BaBAsO₅ (P3₁21), (10-10) surface / ML-DFT (r2SCAN) / ionization potential: 7.10 eV
Si₃O₃(NO₄)₂ (P-1), (010) surface / ML-r2SCAN+rVV10 / ionization potential: 8.37 eV
Sr₂NiO₂I₂ (I4/mmm), (001) surface / ML-r2SCAN+rVV10 / ionization potential: 6.09 eV
Tm₂O₃ (Ia-3), (111) surface / ML-DFT (r2SCAN) (remark: 4f levels left out) / ionization potential: 5.77 eV
Mg₂CdZnSe₄ (I-42m), (112) surface / ML-DFT (r2SCAN) / ionization potential: 6.15 eV
NiCoV₂O₇ (Cc), (13-3) surface / ML-r2SCAN+U / ionization potential: 7.03 eV
Zn6GeS8 (F-43m), (110) surface / ML-r2SCAN+rVV10 / ionization potential: 6.11 eV
Ca₃CN₃ (P4/mmm), (110) surface / ML-DFT (r2SCAN) / ionization potential: 2.41 eV
MgCd3Te4 (P-4m2), (001) surface / ML-r2SCAN+rVV10 / ionization potential: 5.64 eV
C₆H₂N₁₀O₁₀ (P2₁/c), (301) surface / ML-DFT (r2SCAN) / ionization potential: 7.61 eV
Cu2HgSiO4 (Fmm2), (010) surface / ML-DFT (r2SCAN) / ionization potential: 5.28 eV
Nd2CuInTe5 (R3), (12-32) surface / ML-DFT (r2SCAN) (remark: 4f levels left out) / ionization potential: 5.10 eV
KGaTe₂ (I4/mcm), (102) surface / ML-r2SCAN+rVV10 / ionization potential: 4.68 eV
ZrV₂O₇ (C2/m), (40-1) surface / ML-DFT (r2SCAN) / ionization potential: 8.35 eV
PbLa₂Se₄ (I-42d), (101) surface / ML-r2SCAN+rVV10 / ionization potential: 5.20 eV
K₂Mg₂AsP (P4mm), (001) surface / ML-r2SCAN+rVV10 / ionization potential: 1.95 eV
RbGaO2 (P21/c), (100) surface / ML-DFT (r2SCAN) / ionization potential: 4.08 eV
LaTiO₂As (Pna2₁), (100) surface / ML-DFT (r2SCAN) / ionization potential: 4.36 eV
K₄CrO₄ (P-1), (010) surface / ML-DFT (r2SCAN) / ionization potential: 1.51 eV
RbIF4 (C2/c), (010) surface / ML-DFT (r2SCAN) / ionization potential: 6.64 eV
Be₂InSi₂N₅ (R-3m), (10-11) surface / ML-DFT (r2SCAN) / ionization potential: 5.15 eV
TcO(AsO₄) (P4/n), (001) surface / ML-DFT (r2SCAN) / ionization potential: 7.14 eV
KAsSe₃ (P2₁), (001) surface / ML-r2SCAN+rVV10 / ionization potential: 5.19 eV
KIn₂PTe₂ (P-4m2), (101) surface / ML-r2SCAN+rVV10 / ionization potential: 4.76 eV